Estimated by a model fitted to DFT

The P_Si-Cr_i complex in Si-I was studied in estimated HSE06, where its charge-conserving binding energy for P_Si(+1) + Cr_i(+1) → P_Si–Cr_i(+2) equals -0.44 eV.
The S vacancy adjacent to the Sn-on-Mo substitution in bulk 2H-MoS2 was studied in estimated HSE06, where its pair binding energy at total charge 0 equals 0.76 eV.
Within surrogate HSE06, the nearest-neighbour pair of substitutional Se on the O site and one Fe atom in an interstitial position in α-Al2O3 [R-3c] is found to have a binding energy with the Fermi level at mid-gap of 0.33 eV.
Within estimated HSE06, the nearest-neighbour configuration of an interstitial Cr atom and Mn occupying one Ga site in wurtzite GaN [P63mc] is found to have a complex binding energy for total charge +2 of 1.38 eV.
Na on the In sublattice adjacent to a single Be atom replacing In in bixbyite In2O3 was studied in surrogate HSE06, where its defect-pair binding energy for Be_In(0) + Na_In(-1) → Be_In–Na_In(-1) equals 1.39 eV.
Within surrogate HSE06, a single Re atom replacing Si with a single Te atom replacing N as its nearest neighbour in sinoite (Si2N2O) is found to have a binding energy of the +1 complex of 0.95 eV.
Within ML-predicted HSE06, a complex of Ag occupying one Ge site and N at a site normally held by Ge at nearest-neighbour separation in diamond-cubic Ge is found to have a binding energy with the Fermi level at mid-gap of 1.65 eV.
One Cu atom in an interstitial position next to one B atom in place of a host C atom in diamond was studied in surrogate HSE06, where its binding energy at E_F = the valence band's top equals 1.64 eV.
In on Hf's site next to La on Hf's site in o-HfO2 [Pca21] was studied in estimated HSE06, where its stabilization energy of the pair in In_Hf(0) + La_Hf(0) → In_Hf–La_Hf(0) equals 0.91 eV.
The nearest-neighbour configuration of a vacant Zr site and the Mn_Zr substitutional defect in monoclinic ZrO2 was studied in surrogate HSE06, where its Fermi-level-dependent binding energy at mid-gap equals -0.16 eV.
Se on Si's site next to interstitial Be in 4H-SiC [P63mc] was studied in surrogate HSE06, where its pair binding energy (Se_Si(+2) + Be_i(0) → Se_Si–Be_i(+2)) equals 0.79 eV.
Within ML-estimated HSE06, La on In's site next to Re on Zn's site in InGaZnO4 [P2/m] (an ordered alloy) is found to have a Fermi-level-dependent binding energy at mid-gap of 0.09 eV.
Within estimated HSE06, F on O's site next to Mg on Si's site in hafnon, HfSiO4 is found to have a binding energy (positive if they attract) (F_O(-1) + Mg_Si(-2) → F_O–Mg_Si(-3)) of -0.57 eV.
Within ML-HSE06, the K_i-Li_i complex in quartz-type GeO2 is found to have a binding energy of the pair in charge state 0 of 1.58 eV.
Within estimated HSE06, As in place of one P atom paired with Mn in place of one In atom in zinc-blende InP [F-43m] is found to have a binding energy (positive if they attract) (between neutral defects) of 0.27 eV.
Within ML-estimated HSE06, a W atom occupying a Zn site beside W on the Zn site in zinc-blende ZnTe is found to have a complex binding energy, W_Zn(-1) + W_Zn(0) → W_Zn–W_Zn(-1) of 0.38 eV.
Within surrogate HSE06, Ga occupying one Ge site as a nearest neighbour of substitutional N on the Ge site in zinc-blende SiGe [F-43m] (an ordered alloy) is found to have an energy gain upon Ga_Ge(-1) + N_Ge(+1) → Ga_Ge–N_Ge(0) of 0.5 eV.
The 1NN complex of a single Sb atom replacing Sn with an interstitial Ni atom in rutile SnO2 [P42/mnm] was studied in estimated HSE06, where its fixed-charge binding energy (q = +3) equals -0.84 eV.
Cu on Ga's site next to a vacancy of O in β-Ga2O3 was studied in ML-predicted HSE06, where its binding energy (positive if they attract) (Cu_Ga(-2) + v_O(+2) → Cu_Ga–v_O(0)) equals 2.77 eV.
Within estimated HSE06, a nearest-neighbor pair of an extra, interstitial H atom and a Br atom occupying an O site in α-SnO is found to have a binding energy when E_F lies at the conduction band's bottom of -0.14 eV.
The C_Al-N_i pair in wurtzite AlN was studied in ML-predicted HSE06, where its neutral binding energy equals 4.89 eV.
The Al_Zr substitutional defect and a single B atom replacing Zr on neighbouring sites in HfZrO4 [Pc] (an ordered alloy) was studied in estimated HSE06, where its binding energy (positive if they attract) (Al_Zr(0) + B_Zr(0) → Al_Zr–B_Zr(0)) equals 1.24 eV.
Within ML-predicted HSE06, an extra Be atom between lattice sites adjacent to one Hf atom in place of a host Si atom in β-Si3N4 [P63/m] is found to have an energy lowering upon pairing, Hf_Si(-1) + Be_i(0) → Hf_Si–Be_i(-1) of 1.07 eV.
A nearest-neighbor pair of an O atom at an interstitial site and Al at a Mg site in MgO [Fm-3m] was studied in ML-HSE06, where its energy lowering upon pairing, Al_Mg(+1) + O_i(-2) → Al_Mg–O_i(-1) equals 1.24 eV.